A fitted model's guesses (not simulated directly)

ML-DFT (r2SCAN) run on tantalum phosphide (Ta7P) (space group I4/mmm), (100) surface finished: surface energy γ = 2.49 J/m²
ML-r²SCAN+rVV10 run on CsGa3Se3S26 (space group Cm), (31-2) surface finished: surface energy γ = 0.17 J/m²